Estimates for ideal, clean interfaces

According to ML-r²SCAN+rVV10, B2 NdCd(100) on hexagonal ZrNi3(10-10) has a work of separation of 3.38 J/m².

According to ML-r²SCAN+rVV10, P4/nmm ZrSiS(001) on Fd-3m C(110) (remark: this method failed a lab check: work of separation) has a work of separation of 1.46 J/m².

At the ML-r²SCAN+rVV10 level, tetragonal Mo5Si3(101) on trigonal SrMg2Sb2(0001) (remark: this method failed a lab check: work of separation) shows a work of separation of 1.71 J/m².

According to ML-r²SCAN+rVV10, full-Heusler Co2FeSi(100) on orthorhombic Sb2Se3(100) (remark: this method failed a lab check: work of separation) has a work of separation of 1.67 J/m².

According to ML-r²SCAN+rVV10, cubic VN(100) on tetragonal Ta2Si(101) has a work of separation of 2.53 J/m².

At the ML-r²SCAN+rVV10 level, I-42m Cu2CdSnTe4(001) on P-3m1 Mg3Sb2(10-11) shows a work of separation of 0.58 J/m².

At the ML-r²SCAN+rVV10 level, Al(001) on La2SiO5(−101) (X1 oxyorthosilicate structure) (remark: this method failed a lab check: a work of adhesion's change between two substrates) shows a work of separation of 0.94 J/m².

At the ML-r²SCAN+rVV10 level, R-3m Ge4As2Te7(0001) on Immm Sr2PdO3(001) shows a work of separation of 0.44 J/m².

According to ML-r²SCAN+rVV10, monoclinic CuAl(001) on tetragonal PrSF(001) (remark: this method failed a lab check: work of separation) has a work of separation of 1.29 J/m².

At the ML-r²SCAN+rVV10 level, Fm-3m TiC(100) on Pnma Nb2C(100) shows a work of separation of 3.33 J/m².

According to ML-r²SCAN+rVV10, cubic InP(100) on tetragonal LaOCl(001) has a work of separation of 0.55 J/m².

According to ML-r²SCAN+rVV10, P212121 Ag2GeO3(001) on P-421m AgYTe2(001) has a work of separation of 1.62 J/m².